A fitted model's guesses for known or invented materials

When Pu5 S4 Se1 [C2/m] is calculated with ML-DFT (r2SCAN), the ΔEf is -2.04 eV/atom. We ran ML-DFT (r2SCAN) on Ag at the C position (Ag_C) in C2 K1 Pt1 Rb1 [P3m1] (remark: further charges may be stable) and found that its (0/-) thermodynamic transition level above the valence band edge is 0.96 eV. When a dilute Si dopant in Nb [Im-3m] is calculated with ML-DFT (r2SCAN), the solution energy relative to the elemental solute is -1.10 eV. When As1 Cu2 Te3 [P4/mmm] is calculated with ML-hybrid DFT (HSE06), the predicted band-gap energy is 0.00 eV. We ran ML-DFT (r2SCAN) on Bi5 K2 O15 Rb3 Sr5 [P-1] (at 300 K) and found that its lattice thermal conductivity κl in the absence of isotopic disorder is 1.35 W/mK. When Co3 Ta1 Ti1 [C2/m] is calculated with ML-DFT (r2SCAN), the Drude plasma frequency is 2.27 eV. We ran ML-r2SCAN+rVV10 on As2 Ba1 In2 [P42mc] (at 300 K) and found that its lattice thermal conductivity κl in the absence of isotopic disorder is 1.98 W/mK. We ran ML-DFT (r2SCAN) on a dilute Sc dopant in Au [Fm-3m] and found that its solution energy relative to the elemental solute is -2.52 eV. We ran ML-r2SCAN with HSE06 band edges on a film of W on 6H-SiC(000-1) (remark: this method failed a lab check) and found that its electron Schottky barrier is 1.11 eV. When In5 N4 [R-3m] is calculated with ML-hybrid DFT (HSE06), the predicted band-gap energy is 0.00 eV. When ML GaTe in contact with Ga(010) is calculated with ML-r2SCAN+rVV10, the work per unit area to rigidly separate the interface is 0.41 J/m^2. We ran ML-r2SCAN+rVV10 on Ag1 Ba1 Mg1 Sb1 [F-43m] and found that its effective mass (holes) is 0.202 m0.